Surrogate-model predictions for real and hypothetical materials.

intermetallic LaPd6In [P4/mmm, no. 123] was studied in ML-r²SCAN, where its Drude plasma energy ħΩ_p equals 3.6 eV.
Within ML-HSE06, Na3Sc2SbSe6 [C2/m, no. 12] is found to have an estimated band gap E_g of 2.3 eV.